Neural-network predictions

[ML-r²SCAN+rVV10] hexagonal tungsten carbide (101̄0) covered by cubic LaRh₂(110): ΔΦ (LaRh₂ relative to WC) = -1.80 eV
[ML-r²SCAN+rVV10] orthorhombic titanium digermanide (111) covered by tetragonal diplatinum silicide (101): ΔΦ (Pt₂Si relative to TiGe₂) = 0.55 eV
[ML-r²SCAN+rVV10] Fm-3m Al(110) on Fm-3m VN(100): ΔΦ (Al relative to VN) = 0.44 eV
[ML-r²SCAN+rVV10] cubic copper(100) covered by hexagonal technetium(0001): ΔΦ (Tc relative to Cu) = 0.20 eV
[ML-r²SCAN+rVV10] Fm-3m HoTe(100) on P6222 WSi2(0001): ΔΦ (HoTe relative to WSi₂) = -0.96 eV
[ML-r²SCAN+rVV10] cubic palladium(111) covered by tetragonal niobium arsenide (101): ΔΦ (NbAs relative to Pd) = -0.89 eV
[ML-r²SCAN+rVV10] hexagonal Zr₃Al₃C₅(0001) covered by trigonal zirconium ditelluride (0001): ΔΦ (ZrTe₂ relative to Zr₃Al₃C₅) = 2.09 eV
[ML-r²SCAN+rVV10] hexagonal molybdenum mononitride (112̄0) covered by trigonal Sb₂Te(0001): ΔΦ (Sb₂Te relative to MoN) = 0.38 eV
[ML-r²SCAN+rVV10] cubic cobalt(100) covered by hexagonal dihafnium sulfide (101̄0): ΔΦ (Hf₂S relative to Co) = -0.24 eV
[ML-r²SCAN+rVV10] orthorhombic Pd₂B(010) covered by hexagonal thallium(101̄0): ΔΦ (Tl relative to Pd₂B) = -0.93 eV
[ML-r²SCAN+rVV10] cubic ScNi₂(100) covered by tetragonal ruthenium dioxide (100): ΔΦ (RuO₂ relative to ScNi₂) = 2.16 eV
[ML-r²SCAN+rVV10] I4/m Hf5Te4(110) on Fm-3m Cu(111), fit 3: ΔΦ (Hf₅Te₄ relative to Cu) = -1.44 eV
[ML-r²SCAN+rVV10] orthorhombic scandium monosilicide (010) covered by cubic SrPd₂(110): ΔΦ (SrPd₂ relative to ScSi) = 1.24 eV
[ML-r²SCAN+rVV10] hexagonal titanium(0001) covered by cubic gold(100), fit 3: ΔΦ (Au relative to Ti) = 0.45 eV
[ML-r²SCAN+rVV10] cubic iridium(100) covered by tetragonal titanium trialuminide (001): ΔΦ (TiAl₃ relative to Ir) = -1.40 eV
[ML-r²SCAN+rVV10] rhombohedral PtCoO₂(011̄2) covered by cubic niobium nitride (100): ΔΦ (NbN relative to PtCoO₂) = -2.01 eV
[ML-r²SCAN+rVV10] cubic titanium nitride (100) covered by cubic thorium(111): ΔΦ (Th relative to TiN) = 0.86 eV
[ML-r²SCAN+rVV10] cubic HoMg(110) covered by orthorhombic titanium digermanide (111): ΔΦ (TiGe₂ relative to HoMg) = 0.70 eV
[ML-r²SCAN+rVV10] tungsten(110) [Im3̄m] covered by cubic TiRe(110): ΔΦ (TiRe relative to W) = -0.18 eV
[ML-r²SCAN+rVV10] titanium disilicide (010) [Cmcm] covered by cubic Nb₃Te(111): ΔΦ (Nb₃Te relative to TiSi₂) = -1.38 eV
[ML-r²SCAN+rVV10] tetragonal copper dialuminide (110) covered by cubic Mo₃Ga(100): ΔΦ (Mo₃Ga relative to CuAl₂) = -0.35 eV
[ML-r²SCAN+rVV10] cubic rhodium(111) covered by rhombohedral PdCoO₂(011̄2): ΔΦ (PdCoO₂ relative to Rh) = -0.22 eV
[ML-r²SCAN+rVV10] cubic trinickel silicide (110) covered by monoclinic tantalum ditelluride (201̄), fit 2: ΔΦ (TaTe₂ relative to Ni₃Si) = 0.54 eV
[ML-r²SCAN+rVV10] tungsten(111) [Im3̄m] covered by cubic lithium(110): ΔΦ (Li relative to W) = -1.06 eV
[ML-r²SCAN+rVV10] tetragonal manganese aluminum (101) covered by tetragonal Hf₃Si₂(100), fit 3: ΔΦ (Hf₃Si₂ relative to MnAl) = -1.10 eV
[ML-r²SCAN+rVV10] tetragonal CoPt(101) covered by cubic iridium(111), fit 4: ΔΦ (Ir relative to CoPt) = 0.54 eV
[ML-r²SCAN+rVV10] orthorhombic zirconium pentatelluride (021) covered by hexagonal Ti₂GaC(0001): ΔΦ (Ti₂GaC relative to ZrTe₅) = 0.21 eV
[ML-r²SCAN+rVV10] orthorhombic Ru₅Si₃(100) covered by cubic platinum(111), fit 3: ΔΦ (Pt relative to Ru₅Si₃) = 1.27 eV
[ML-r²SCAN+rVV10] tetragonal CoPt(101) covered by orthorhombic titanium monosilicide (210): ΔΦ (TiSi relative to CoPt) = -0.69 eV
[ML-r²SCAN+rVV10] cubic niobium nitride (100) covered by cubic trichromium silicide (100): ΔΦ (Cr₃Si relative to NbN) = 1.02 eV
[ML-r²SCAN+rVV10] tetragonal tetrapalladium sulfide (110) covered by tetragonal dizirconium silicide (001): ΔΦ (Zr₂Si relative to Pd₄S) = -0.59 eV
[ML-r²SCAN+rVV10] hexagonal tungsten carbide (101̄0) covered by tetragonal ruthenium dioxide (100): ΔΦ (RuO₂ relative to WC) = 0.27 eV